ML estimates for real and hypothetical materials (not first-principles results)

- Au2CaIn (Fm-3m): ML-r2SCAN Debye temperature 156 K
- MnNi3Pd2 (Cmmm): ML-r2SCAN Debye temperature 405 K
- Cd3O4Rb2 (C2/c): ML-r2SCAN Debye temperature 227 K
- CaSi2Sr4 (P63/mmc): ML-r2SCAN Debye temperature 226 K